Machine-learning estimates, not calculations

4H-silicon carbide, vanadium substituting for Si neighboring Zn substituting for Si; ML-HSE06; binding energy (positive if they attract) (vanadium_Si(-1) + Zn_Si(-2) → vanadium_Si–Zn_Si(-3)) -0.86 eV